Estimates from a network trained on simulations for possibly hypothetical materials (not simulated directly)

Task: estimate the ML-r2SCAN result for TiSc4GeS2 (space group P-4m2).
Answer: estimated band gap 0.00 eV

Q: What does ML-r2SCAN give for LaSbH8 (space group P21/m)?
A: The hole effective mass is 0.92 m0.

Task: estimate the ML-r²SCAN with HSE06's shift result for amorphous Te0.69Y0.2Al0.11O1.845 (remark: a learned potential made the glass; this method failed a lab check).
Answer: estimated optical band gap (Tauc) 3.76 eV

Task: estimate the ML-r²SCAN with hybrid band edges result for the a-La2Zr2O7/1L WSe2 interface (remark: a learned potential made the glass; this method failed a lab check).
Answer: conduction band discontinuity (insulator minus the semiconductor) 2.51 eV

Q: What does ML-r2SCAN give for the Re3N–a-ZrO2 interface (remark: a learned potential made the glass; this method failed a lab check)?
A: The WF_eff is 4.26 eV.

Task: estimate the ML-r²SCAN+D3 result for amorphous Ge45Bi18Se21Te16 (remark: a learned potential made the glass).
Answer: formation energy -0.07 eV/atom

Q: What does ML-r²SCAN+rVV10 give for LaCuO3(01-12) [R-3c] with a Zr(10-10) [P6_3/mmc] overlayer (remark: this method failed a lab check)?
A: The work of interfacial separation is 6.96 J m-2.

Task: estimate the ML-r²SCAN+rVV10 result for bilayer Hf2SbTe2 (remark: this method failed a lab check).
Answer: interlayer separation energy 0.363 J m-2